# Surrogate-model predictions for possibly hypothetical materials

With ML-RPBE, we obtain for a (101̄)-oriented Na₄Ba₃SrTi₄Ta₄O₂₄ surface (space group Cm) a DFT-RPBE adsorption energy E_ads of O of 2.30 eV.

With ML-RPBE, we obtain for a (131)-oriented DyTm₂Ru₂AlAu₂ surface (space group Cmcm) a DFT-RPBE adsorption energy E_ads of N of -0.93 eV.

Calculations on the (10-2) surface of Pd6Sn5Sb (space group P21/m) with ML-RPBE yield a RPBE-calculated adsorption energy E_ads for CH₃ of 0.87 eV.

Calculations on a (131)-oriented ZnSc₄Se₃ surface (space group Cmmm) with ML-r²SCAN yield an E_ads(S) from r2SCAN of -2.46 eV.

With an ML model of the study of adsorption in HSE06+D4 (starting from r2SCAN's structures), we obtain for a (001)-oriented AgNaZnGeTe₄ surface (space group I4̄) a ΔE_O* (HSE06+D4) of 1.39 eV.

Calculations on the (100) surface of UPt7Hg2 (space group C2/m) with ML-RPBE yield a DFT-RPBE adsorption energy E_ads of S of -0.18 eV.

With ML-RPBE, we obtain for a (110)-oriented La₂Ru₂Sn surface (space group C2/c) a RPBE-calculated adsorption energy E_ads for CH₃ of 0.44 eV.

Calculations on a (100)-oriented FeZn₂Ga surface (space group Immm) with ML-RPBE yield a DFT-RPBE adsorption energy E_ads of S of -1.24 eV.